formula, symmetry, theory, refractive index n (λ = 589 nm)
triclinic Cd2Mn3CrP6O24, "P1, #1", ML-r2SCAN+U shifted to the HSE06 gap, 1.97
cubic UCeFr2Se6, "Fm-3m, #225", ML-r2SCAN+rVV10 shifted to the HSE06 gap, 2.50
monoclinic LaTlSiO4, "P21/c, #14", ML-r2SCAN+rVV10 shifted to the HSE06 gap, 2.04
monoclinic MoGaCa2O6, "P21/c, #14", ML-r2SCAN+U shifted to the HSE06 gap, 2.22
monoclinic B6H14Cl2MnN2O4, "P21, #4", ML-r2SCAN+rVV10 shifted to the HSE06 gap, 1.60
triclinic MgAs4O6Cl10, "P-1, #2", ML-r2SCAN+rVV10 shifted to the HSE06 gap, 1.77
monoclinic Pb2NaRbGe2, "Cc, #9", ML-r2SCAN shifted to the HSE06 gap + spin-orbit coupling, 3.87
trigonal Be15ZnO16, "P3m1, #156", ML-r2SCAN shifted to the HSE06 gap, 1.69
monoclinic InRhH6, "C2, #5", ML-r2SCAN+rVV10 shifted to the HSE06 gap, 2.48
hexagonal RuYO3, "P63cm, #185", ML-r2SCAN+U shifted to the HSE06 gap, 2.63
hexagonal PaSrTl2Te4, "P63/m, #176", ML-r2SCAN+rVV10 shifted to the HSE06 gap, 3.00
monoclinic Cd2BaCs2Te4, "C2/m, #12", ML-r2SCAN+rVV10 shifted to the HSE06 gap, 2.62